Machine-learning estimates for known or invented materials (not first-principles results)

When Zr3La12Mn5N15 in P2 is calculated with ML-r2SCAN, the lead of parallel spins over the best other order is -123 meV per magnetic atom. We ran ML-r²SCAN+U on Sc2CoWO6 in Pc and found that its lead of parallel spins over the best other order is -12 meV per magnetic atom.